Task: estimate the ML-r2SCAN meta-GGA result for Zr$_{2}$MnFe$_{3}$ (No. 194).
Answer: dielectric loss factor ε″ at 633 nm wavelength 29.0

Task: estimate the ML-r2SCAN meta-GGA result for AgNbS$_{3}$ (No. 63).
Answer: dielectric loss factor ε″ at 633 nm wavelength 7.0

Q: What does ML-r2SCAN meta-GGA give for YCo$_{4}$N$_{12}$ (No. 204)?
A: The dielectric loss factor ε″ at 633 nm wavelength is 11.0.

Task: estimate the ML-r2SCAN+rVV10 result for KTiW$_{3}$Si$_{8}$N$_{16}$ (No. 187).
Answer: dielectric loss factor ε″ at 633 nm wavelength 0.3

Task: estimate the ML-r2SCAN meta-GGA result for Gd$_{3}$Y$_{2}$V$_{4}$Zn$_{6}$P$_{10}$ (No. 123).
Answer: dielectric loss factor ε″ at 633 nm wavelength 13.6

Q: What does ML-r2SCAN meta-GGA give for Ca$_{3}$Sc$_{11}$Ga$_{24}$Rh$_{6}$ (No. 115)?
A: The dielectric loss factor ε″ at 633 nm wavelength is 23.1.

Task: estimate the ML-r2SCAN meta-GGA result for Zr$_{3}$Pt$_{2}$In$_{3}$ (No. 189).
Answer: dielectric loss factor ε″ at 633 nm wavelength 24.1

Q: What does ML-r2SCAN meta-GGA give for TiTa2 (Pnma)?
A: The dielectric loss factor ε″ at 633 nm wavelength is 13.4.

Q: What does ML-r2SCAN meta-GGA give for TaGa$_{5}$Al$_{2}$ (No. 139)?
A: The dielectric loss factor ε″ at 633 nm wavelength is 34.8.

Q: What does ML-r2SCAN meta-GGA give for Ca2Ce3Mg3Zn2In2 (P3m1)?
A: The dielectric loss factor ε″ at 633 nm wavelength is 20.1.

Q: What does ML-r2SCAN meta-GGA give for MgAl$_{5}$ (No. 65)?
A: The dielectric loss factor ε″ at 633 nm wavelength is 32.5.

Q: What does ML-r2SCAN meta-GGA give for Ti3Cu2Pd (P4/mmm)?
A: The dielectric loss factor ε″ at 633 nm wavelength is 12.8.

Task: estimate the ML-r2SCAN meta-GGA result for TiNi$_{9}$In$_{2}$ (No. 199).
Answer: dielectric loss factor ε″ at 633 nm wavelength 25.0

Task: estimate the ML-r2SCAN meta-GGA result for FeCoNiGa (No. 216).
Answer: dielectric loss factor ε″ at 633 nm wavelength 23.0

Q: What does ML-r2SCAN meta-GGA give for Ba$_{2}$PtV$_{3}$Sn$_{4}$ (No. 47)?
A: The dielectric loss factor ε″ at 633 nm wavelength is 17.0.

Q: What does ML-r2SCAN meta-GGA give for Pt7InB2 (C222)?
A: The dielectric loss factor ε″ at 633 nm wavelength is 22.9.